# Predictions of a model fitted to DFT for materials that may not exist (not simulated directly)

We ran ML-DFT-LDA on U6C3Se2 [C2/m] and found that its shear modulus G is 59 GPa.

We ran ML-r2SCAN+rVV10 on triclinic Na2PbSnBr2Cl4 (3 2 3) [P1] and found that its surface energy per unit area is 0.2 J m⁻².

When orthorhombic YSn3N5 (0 0 1) [P2_12_12_1] (from the bulk band edges) is calculated with ML-HSE, the IP is 5.9 eV.

We ran ML-r²SCAN on rhombohedral Be3CO (21-34) [R-3] (from the bulk band edges) and found that its IP is 4.3 eV.

When triclinic NiFe3O6 (1 0 -1) [P1] (from the bulk band edges) is calculated with ML-r2SCAN+U, the IP is 6.0 eV.

When LaZrTaZn5O11 [P21/c] is calculated with ML-HSE, the ε_inf is 4.1.

When hexagonal Ti2InN(0001) on orthorhombic YScO3(001) is calculated with ML-r2SCAN+rVV10 with HSE06 band edges (remark: this method failed a lab check), the φBn is 1.8 eV.

When amorphous C-Na-H (21 at.% Na and 9 at.% H, balance C, density 2.629 g/cm³) is calculated with ML-r2SCAN+rVV10 (remark: a learned potential made the glass), the modulus of elasticity in tension is 236 GPa.

When orthorhombic Pd2Cu7 [Cmcm] is calculated with ML-r²SCAN, the average linear thermal expansion coefficient at room temperature is 14 10⁻⁶/K.

When Ir and V on each other's sites in VIrSi [Pnma] (charge: 0) is calculated with ML-r²SCAN, the E_f (close antisite pair) is 2.1 eV.

When hexagonal BaAl(BiO3)F2 [P6_3/m] is calculated with ML-r²SCAN, the total (electronic + ionic) dielectric constant is 15.

We ran ML-GGA-PBEsol on orthorhombic Y2NpN4 [Pbam] and found that its estimated energy gap is 0.7 eV.

We ran ML-r2SCAN+rVV10 on monolayer ZrS2 on Mg(0001) and found that its unrelaxed separation energy per unit area is 1.1 J m⁻².

We ran ML-HSE on monoclinic C14H20N2AgO2P [Cc] and found that its estimated energy gap is 4.4 eV.

We ran ML-r2SCAN+rVV10 on NaAgH4Br6 [P-1] and found that its conduction-band effective mass is 0.5 m0.

When rhombohedral Ni7Sn15AuSe6 [R-3] is calculated with ML-r²SCAN, the bulk modulus B is 77 GPa.